According to ML-r²SCAN, Hf₃Ti₄P₃ (P6₃/mmc) has a phonon zero-point energy E_ZP of 42.4 meV per atom.
At the ML-r2SCAN+U level, Sr₃SmMnCrO₈ (Amm2) shows a phonon zero-point energy E_ZP of 59.8 meV per atom.
At the ML-r2SCAN+U level, Na₂Li₂TiMnO₆ (P1) shows a phonon zero-point energy E_ZP of 70.6 meV per atom.
According to ML-r²SCAN, YTi₂Si (P6̄) has a phonon zero-point energy E_ZP of 37.8 meV per atom.
At the ML-r2SCAN+rVV10 level, CaSn2Te3 (Immm) shows a phonon zero-point energy E_ZP of 17.1 meV per atom.
At the ML-r²SCAN level, In₅CuB₆S₁₇ (C2) shows a phonon zero-point energy E_ZP of 57.5 meV per atom.
According to ML-r2SCAN+U, Sr3Mg2Mn12O20 (P41212) has a phonon zero-point energy E_ZP of 60.6 meV per atom.
At the ML-r²SCAN level, Fe₇Co₇Si₇Ge₂ (C2/m) shows a phonon zero-point energy E_ZP of 48.6 meV per atom.